Surrogate-model predictions

## Ca (111)/K (111) junction
ML-estimated r2SCAN+rVV10 results
work of separation: 0.49 J/m²

## NbRu (110)/HfMo2 (100) junction
ML-estimated r2SCAN+rVV10 results
work of separation: 5.08 J/m²

## Fm-3m LaS(100) on P63/mmc Pt2Si3(10-10)
ML-estimated r2SCAN+rVV10 results
work of separation: 1.72 J/m²

## C2/m Ni3Sn4(100) on Pm-3m TiIr3(110)
ML-estimated r2SCAN+rVV10 results
work of separation: 4.35 J/m²